Approximate values: calculated results with some random noise added.

We report the approximate r2SCAN+rVV10 with HSE06 band edges valence band offset ΔEv (positive if lower in the top layer) for a bilayer with BN on top of ZrSSe (remark: this method failed a lab check: barrier for holes) as about 0.50 eV.
The approximate r²SCAN binding energy ((O_S-H_i)^{•} from O_S^{×} + H_i^{•}, positive = bound) for O on S's site next to interstitial H in 2H-WS2 (P63/mmc) is about 0.60 eV.
The solute-vacancy binding energy (positive when binding is favorable) that approximate r²SCAN assigns to diffusion of the Cu_Ti-V_Ti complex in hcp titanium is about 0.04 eV.
The short answer is that the approximate r2SCAN+rVV10 reversible work per unit area to separate the interface into two free surfaces for a Cu(111)/La2SiO5(100) stack (remark: this method failed a lab check: a work of adhesion's change between two substrates) is 1.02 J m-2.
With exchange and correlation described by approximate HSE, the binding energy (neutral defects, positive = bound) for a boron–tin defect pair (BGe–SnGe) in zinc-blende SiGe (No. 216, ordered alloy structure) (remark: B_Ge–Sn_Ge(-1) can rearrange into a lower defect; Sn_Ge(0) can rearrange into a lower defect) is about -0.30 eV.
If you need the three-dimensional migration energy for diffusion of the Zr_Al-V_Al complex in aluminum nitride (q = -2), approximate r²SCAN gives about 3.2 eV.
Applied to a bilayer with Bi2Te3 on top of MoSi2N4, approximate r2SCAN+rVV10 with HSE06 band edges gives the conduction band offset ΔEc (positive if lower in the bottom layer) as -1.3 eV.
For the P2_1/c Ag2SiS3(001)/P4_2/mnm Bi2MgO6(100) interface, approximate r2SCAN+rVV10 with HSE06 band edges gives the conduction band offset ΔEc (positive if lower in the substrate) as 2.49 eV.
As for an arsenic–selenium defect pair (AsSi–SeSi) in silicon, the binding energy (neutral defects, positive = bound) with approximate HSE comes out at about 0.61 eV.
Next is a fluorine–vacancy defect pair (FO–VY) in bixbyite yttrium oxide (remark: the host may rearrange around F_O–v_Y(+1)), where approximate r²SCAN puts the transition level ε(+/2-) measured from the VBM at 1.3 eV.
[approximate r²SCAN] The transition level ε(+/0) measured from the VBM for a chlorine–hydrogen defect pair (Cl_Se–H_i) in 2H-tungsten diselenide is 0.4 eV.
Applied to a beryllium–vacancy defect pair (BeGa–VGa) in gallium nitride (remark: Be_Ga–v_Ga can rearrange into a lower defect), approximate HSE gives the transition level ε(-/2-) measured down from the CBM as 1.7 eV.
What does approximate r2SCAN+rVV10 with HSE06 band edges give for the conduction band offset ΔEc (positive if lower in the substrate) of Cm ScAl3N4(010) [wurtzite (11-20)] on R-3 CaPdF6(01-12)? about 2.99 eV.
Entry for a bilayer with Bi2Se3 on top of antimonene (remark: unreliable, as it has next to no gap): approximate r2SCAN+rVV10 with HSE06 band edges conduction band offset ΔEc (positive if lower in the bottom layer) = about -1.88 eV.
In the case of In0.3125Al0.6875As/In0.6875Al0.3125P on In0.3125Ga0.6875As(001), the conduction band offset ΔEc (positive if lower in the first layer) from approximate HSE06 + spin-orbit coupling is -0.2 eV.
